{"formula": "cubic YAg", "sg": "Pm-3m", "xc": "ML-r2SCAN", "bulk resistivity at room temperature [micro-ohm cm]": 20}
{"formula": "rhombohedral Zr35Ti36NiAl36", "sg": "R-3m", "xc": "ML-r2SCAN", "bulk resistivity at room temperature [micro-ohm cm]": 131}